(0001) BiGaO3 surface [No. 194], from the bulk band edges by ML-HSE06 -> ionization energy 6.20 eV